Task: estimate the ML-r2SCAN result for amorphous SiO2/HfO2 with an oxide layer of 50% Mg and 50% Ra, at 3.6×10¹⁴ cations/cm² (remark: a learned potential made the glass; this method failed a lab check; the HfO2 is largely crystalline).
Answer: Vt shift -0.795 V

Q: What does ML-r2SCAN give for amorphous SiO2/HfO2 with an oxide layer of Hg, at 3.6×10¹⁴ cations/cm² (remark: a learned potential made the glass; this method failed a lab check; the HfO2 is largely crystalline)?
A: The Vt shift is -0.661 V.

Q: What does ML-r2SCAN give for SiO₂/HfO₂ (amorphous, oxide dipole layer with Gd/Yb = 50/50, Gd + Yb dose: 3.6×10¹⁴ atoms/cm²) (remark: a learned potential made the glass; this method failed a lab check; the HfO2 is largely crystalline)?
A: The Vt shift is -0.374 V.

Task: estimate the ML-r2SCAN result for the a-SiO₂/a-HfO₂ interface with Ga–B oxide interlayer (cation ratio 75:25) (remark: a learned potential made the glass; this method failed a lab check; the HfO2 is largely crystalline).
Answer: Vt shift 0.097 V

Task: estimate the ML-r2SCAN result for amorphous SiO2/HfO2 with an oxide layer of 75% Ta and 25% Ca (remark: a learned potential made the glass; this method failed a lab check; the HfO2 is largely crystalline).
Answer: Vt shift -0.316 V

Q: What does ML-r2SCAN give for the a-SiO₂/a-HfO₂ interface with Tc–Te oxide interlayer (cation ratio 75:25) (remark: a learned potential made the glass; this method failed a lab check; the HfO2 is largely crystalline)?
A: The Vt shift is -0.337 V.

Q: What does ML-r2SCAN give for the a-SiO₂/a-HfO₂ interface with Zr–Nd oxide interlayer (cation ratio 75:25) (remark: a learned potential made the glass; this method failed a lab check; the HfO2 is largely crystalline)?
A: The Vt shift is -0.225 V.

Q: What does ML-r2SCAN give for the a-SiO₂/a-HfO₂ interface with Sc–Cs oxide interlayer (cation ratio 75:25) (remark: a learned potential made the glass; this method failed a lab check; the HfO2 is largely crystalline)?
A: The Vt shift is -0.625 V.

Q: What does ML-r2SCAN give for amorphous SiO2/HfO2 with an oxide layer of 75% Sr and 25% Yb (remark: a learned potential made the glass; this method failed a lab check; the HfO2 is largely crystalline)?
A: The Vt shift is -0.976 V.

Task: estimate the ML-r2SCAN result for the a-SiO₂/a-HfO₂ interface with Gd–Pa oxide interlayer (cation ratio 75:25) (remark: a learned potential made the glass; this method failed a lab check; the HfO2 is largely crystalline).
Answer: Vt shift -0.304 V

Task: estimate the ML-r2SCAN result for amorphous SiO2/HfO2 with an oxide layer of 50% Ca and 50% Gd (remark: a learned potential made the glass; this method failed a lab check; the HfO2 is largely crystalline).
Answer: Vt shift -0.694 V

Q: What does ML-r2SCAN give for amorphous SiO2/HfO2 with an oxide layer of 75% Ho and 25% Ce (remark: a learned potential made the glass; this method failed a lab check; the HfO2 is largely crystalline)?
A: The Vt shift is -0.411 V.

Task: estimate the ML-r2SCAN result for the a-SiO₂/a-HfO₂ interface with Nd–Ca oxide interlayer (cation ratio 75:25) (remark: a learned potential made the glass; this method failed a lab check; the HfO2 is largely crystalline).
Answer: Vt shift -0.693 V

Q: What does ML-r2SCAN give for the a-SiO₂/a-HfO₂ interface with Ce–V oxide interlayer (cation ratio 50:50) (remark: a learned potential made the glass; this method failed a lab check; the HfO2 is largely crystalline)?
A: The Vt shift is -0.439 V.

Task: estimate the ML-r2SCAN result for the a-SiO₂/a-HfO₂ interface with Ge–Sc oxide interlayer (cation ratio 75:25) (remark: a learned potential made the glass; this method failed a lab check; the HfO2 is largely crystalline).
Answer: Vt shift -0.074 V

Task: estimate the ML-r2SCAN result for amorphous SiO2/HfO2 with an oxide layer of 75% Bi and 25% Lu (remark: a learned potential made the glass; this method failed a lab check; the HfO2 is largely crystalline).
Answer: Vt shift -0.619 V

Q: What does ML-r2SCAN give for the a-SiO₂/a-HfO₂ interface with Ge–Nb oxide interlayer (cation ratio 75:25) (remark: a learned potential made the glass; this method failed a lab check; the HfO2 is largely crystalline)?
A: The Vt shift is -0.105 V.

Task: estimate the ML-r2SCAN result for SiO₂/HfO₂ (amorphous, oxide dipole layer with Mg/In = 50/50, Mg + In dose: 3.6×10¹⁴ atoms/cm²) (remark: a learned potential made the glass; this method failed a lab check; the HfO2 is largely crystalline).
Answer: Vt shift -0.264 V

Q: What does ML-r2SCAN give for the a-SiO₂/a-HfO₂ interface with Tl–La oxide interlayer (cation ratio 75:25) (remark: a learned potential made the glass; this method failed a lab check; the HfO2 is largely crystalline)?
A: The Vt shift is -1.061 V.

Task: estimate the ML-r2SCAN result for a stack with Tb oxide between amorphous SiO₂ and amorphous HfO₂ (remark: a learned potential made the glass; this method failed a lab check; the HfO2 is largely crystalline).
Answer: Vt shift -0.410 V

Q: What does ML-r2SCAN give for SiO₂/HfO₂ (amorphous, oxide dipole layer with C/La = 50/50, C + La dose: 3.6×10¹⁴ atoms/cm²) (remark: a learned potential made the glass; this method failed a lab check; the HfO2 is largely crystalline)?
A: The Vt shift is -0.609 V.

Task: estimate the ML-r2SCAN result for the a-SiO₂/a-HfO₂ interface with Ta–Li oxide interlayer (cation ratio 75:25) (remark: a learned potential made the glass; this method failed a lab check; the HfO2 is largely crystalline).
Answer: Vt shift -0.488 V

Task: estimate the ML-r2SCAN result for the a-SiO₂/a-HfO₂ interface with Ti–Ce oxide interlayer (cation ratio 75:25) (remark: a learned potential made the glass; this method failed a lab check; the HfO2 is largely crystalline).
Answer: Vt shift -0.299 V

Q: What does ML-r2SCAN give for amorphous SiO2/HfO2 with an oxide layer of 75% Th and 25% Ta (remark: a learned potential made the glass; this method failed a lab check; the HfO2 is largely crystalline)?
A: The Vt shift is -0.331 V.